Estimates for ideal, clean interfaces

* tetragonal NbIr (110) deposited on tetragonal SrO2 (001): ML-predicted r²SCAN+rVV10 (remark: this method failed a lab check: work of separation) work of separation 4.77 J/m²
* P-4m2 InGaSb2(100) [zincblende (110)] on I-42d AgInTe2(110): ML-predicted r²SCAN+rVV10 work of separation 0.98 J/m²
* orthorhombic Ti3B4 (001) deposited on tetragonal Ta3B2 (110): ML-predicted r²SCAN+rVV10 work of separation 4.35 J/m²
* tetragonal Zr2Ni (101) deposited on cubic AuZn (100): ML-predicted r²SCAN+rVV10 work of separation 3.61 J/m²
* cubic HoAs (100) deposited on cubic YbPd (111): ML-predicted r²SCAN+rVV10 work of separation 1.83 J/m²
* orthorhombic NiSi (001) deposited on orthorhombic Pt2Ge3 (201): ML-predicted r²SCAN+rVV10 work of separation 2.41 J/m²
* cubic PtAl (100) deposited on tetragonal HfSiS (001): ML-predicted r²SCAN+rVV10 work of separation 1.16 J/m²
* tetragonal Mo2N (001) deposited on hexagonal Hf (10-11): ML-predicted r²SCAN+rVV10 work of separation 4.55 J/m²
* tetragonal BaNb4O6 (001) deposited on orthorhombic KAuO2 (010): ML-predicted r²SCAN+rVV10 (remark: this method failed a lab check: work of separation) work of separation 0.62 J/m²
* Fddd TiSi2(001) on Fm-3m LaS(100): ML-predicted r²SCAN+rVV10 work of separation 1.88 J/m²
* orthorhombic Ag3Sn (001) deposited on tetragonal V5Si3 (100): ML-predicted r²SCAN+rVV10 work of separation 2.71 J/m²
* Pa-3 ZnSe2(100) on Fm-3m PbTe(100): ML-predicted r²SCAN+rVV10 work of separation 0.6 J/m²